Machine-learning estimates, not calculations

estimated r2SCAN+rVV10 run on P63/mmc GaS(0001) on P63/mmc K3Sb(10-10) finished: work of separation = 0.29 J/m2
estimated r2SCAN+rVV10 run on SrHg(110)/NaInSe₂(10-14) interface (remark: this method failed a lab check: work of separation) finished: work of separation = 1.03 J/m2
estimated r2SCAN+rVV10 run on TiPtGe(110)/Cu₂SiS₃(010) interface finished: work of separation = 1.71 J/m2
estimated r2SCAN+rVV10 run on δ-MoN-structured MoN(10−10)/Pt(001) interface (remark: this method has passed no lab check, and failed one on pairs that react) finished: work of separation = 3.39 J/m2
estimated r2SCAN+rVV10 run on Y₂C(0001)/MgPdF₆(0001) interface (remark: this method failed a lab check: work of separation) finished: work of separation = 7.71 J/m2
estimated r2SCAN+rVV10 run on LiAlSi(100)/InP(100) interface finished: work of separation = 3.27 J/m2
estimated r2SCAN+rVV10 run on Fm-3m NdSb(100) on Pmmn CuTe(001) finished: work of separation = 0.59 J/m2
estimated r2SCAN+rVV10 run on CoSn₂(100)/MgB₂(10-10) interface finished: work of separation = 1.94 J/m2
estimated r2SCAN+rVV10 run on Au(100)/Re(10-10) interface finished: work of separation = 3.39 J/m2
estimated r2SCAN+rVV10 run on TiO(20-1)/Ca₂AsI(10-14) interface (remark: this method failed a lab check: work of separation) finished: work of separation = 0.83 J/m2
estimated r2SCAN+rVV10 run on P4mm PbTiO3(100) on Fm-3m Rb2O(110) finished: work of separation = 1.65 J/m2
estimated r2SCAN+rVV10 run on Rh(111) on NaF(110) (rock salt structure) (remark: this method failed a lab check: a work of adhesion's change between two substrates) finished: work of separation = 0.61 J/m2
estimated r2SCAN+rVV10 run on TaSb₂(10-1)/Al₄CO₄(010) interface (remark: this method failed a lab check: work of separation) finished: work of separation = 0.77 J/m2
estimated r2SCAN+rVV10 run on MgH₂(110)/Ba₂HfS₄(110) interface finished: work of separation = 0.78 J/m2
estimated r2SCAN+rVV10 run on Ta₅Si₃(110)/TmAu(111) interface finished: work of separation = 3.19 J/m2
estimated r2SCAN+rVV10 run on TiGa₃(112)/WO₃(001) interface (remark: this method failed a lab check: work of separation) finished: work of separation = 1.42 J/m2